amorphous SiO2/HfO2 with an oxide layer of 75% Na and 25% Ac
functional: ML-r2SCAN
remark: a learned potential made the glass; this method failed a lab check; the HfO2 is largely crystalline
change in threshold voltage: -1.414 V

amorphous SiO₂/HfO₂ stack with a layer of ytterbium oxide
functional: ML-r2SCAN
remark: a learned potential made the glass; this method failed a lab check; the HfO2 is largely crystalline
change in threshold voltage: -0.253 V

(Li,P)Ox-inserted amorphous SiO₂/HfO₂ (inserted cations: 75% Li, 25% P)
functional: ML-r2SCAN
remark: a learned potential made the glass; this method failed a lab check; the HfO2 is largely crystalline
change in threshold voltage: -0.783 V

(Yb,Tc)Ox-inserted amorphous SiO₂/HfO₂ (inserted cations: 75% Yb, 25% Tc)
functional: ML-r2SCAN
remark: a learned potential made the glass; this method failed a lab check; the HfO2 is largely crystalline
change in threshold voltage: -0.206 V

(Yb,C)Ox-inserted amorphous SiO₂/HfO₂ (inserted cations: 75% Yb, 25% C)
functional: ML-r2SCAN
remark: a learned potential made the glass; this method failed a lab check; the HfO2 is largely crystalline
change in threshold voltage: -0.264 V

(Cs,Ta)Ox-inserted amorphous SiO₂/HfO₂ (inserted cations: 75% Cs, 25% Ta)
functional: ML-r2SCAN
remark: a learned potential made the glass; this method failed a lab check; the HfO2 is largely crystalline
change in threshold voltage: -1.679 V

(U,Ba)Ox-inserted amorphous SiO₂/HfO₂ (inserted cations: 50% U, 50% Ba)
functional: ML-r2SCAN
remark: a learned potential made the glass; this method failed a lab check; the HfO2 is largely crystalline
change in threshold voltage: -0.610 V

(Cs,Te)Ox-inserted amorphous SiO₂/HfO₂ (inserted cations: 50% Cs, 50% Te)
functional: ML-r2SCAN
remark: a learned potential made the glass; this method failed a lab check; the HfO2 is largely crystalline
change in threshold voltage: -1.497 V

(Li,Sn)Ox-inserted amorphous SiO₂/HfO₂ at a cation dose of 3.6×10¹⁴ cm⁻² (50% Li, 50% Sn)
functional: ML-r2SCAN
remark: a learned potential made the glass; this method failed a lab check; the HfO2 is largely crystalline
change in threshold voltage: -0.470 V

(Pr,Mg)Ox-inserted amorphous SiO₂/HfO₂ (inserted cations: 75% Pr, 25% Mg)
functional: ML-r2SCAN
remark: a learned potential made the glass; this method failed a lab check; the HfO2 is largely crystalline
change in threshold voltage: -0.567 V

(Na,Sc)Ox-inserted amorphous SiO₂/HfO₂ (inserted cations: 75% Na, 25% Sc)
functional: ML-r2SCAN
remark: a learned potential made the glass; this method failed a lab check; the HfO2 is largely crystalline
change in threshold voltage: -1.308 V

(Ba,P)Ox-inserted amorphous SiO₂/HfO₂ (inserted cations: 75% Ba, 25% P)
functional: ML-r2SCAN
remark: a learned potential made the glass; this method failed a lab check; the HfO2 is largely crystalline
change in threshold voltage: -1.180 V